# ML estimates for known or invented materials (not first-principles results)

## O2Pd (space group I4/mmm), O migration by the vacancy mechanism, path: the easiest
ML-r²SCAN on a learned potential's paths results
migration barrier Em: 1.51 eV

## TiAlScBeO6 (space group P212121, orthorhombic), Ti vacancy (V_Ti) diffusion, ion charge: 2, path: the easiest
ML-HSE06 on a learned potential's paths results
migration barrier Em: 2.31 eV

## Sn5Ni5Ta4 (space group I-4, tetragonal), Sn vacancy (V_Sn) diffusion, path: the easiest
ML-HSE06 on a learned potential's paths results
migration barrier Em: 1.75 eV

## RhZrB (space group Pnma, orthorhombic), B interstitial migration, path: the easiest
ML-r²SCAN on a learned potential's paths results
migration barrier Em: 1.26 eV

## Ag, Ag interstitial migration, path: the easiest
ML-r²SCAN on a learned potential's paths results
migration barrier Em: 0.04 eV

## Hg3SnIn2La2Sr (space group P63mc, hexagonal), Sr interstitial migration, path: the easiest
ML-r²SCAN on a learned potential's paths results
migration barrier Em: 0.83 eV

## SrZrO3 (space group Amm2), Sr migration by the vacancy mechanism, charge: 2, path: the easiest
ML-HSE06 on a learned potential's paths results
migration barrier Em: 3.00 eV

## Re (space group Im-3m), Re migration by the vacancy mechanism, path: the easiest
ML-r²SCAN on a learned potential's paths results
migration barrier Em: 1.46 eV

## Au4BeMgO8 (space group Fmmm, orthorhombic), Mg vacancy (V_Mg) diffusion, ion charge: 2, path: the easiest
ML-HSE06 on a learned potential's paths results
migration barrier Em: 1.83 eV

## η-Ni2W4C, C vacancy (V_C) diffusion, path: the easiest
ML-r²SCAN on a learned potential's paths results
migration barrier Em: 3.51 eV

## WScYN4 (space group Pnma, orthorhombic), Sc vacancy (V_Sc) diffusion, ion charge: 2, path: the easiest
ML-r²SCAN on a learned potential's paths results
migration barrier Em: 2.34 eV

## BiTl2Sc18O17 (space group P-4, tetragonal), O vacancy (V_O) diffusion, path: the easiest
ML-r²SCAN on a learned potential's paths results
migration barrier Em: 2.14 eV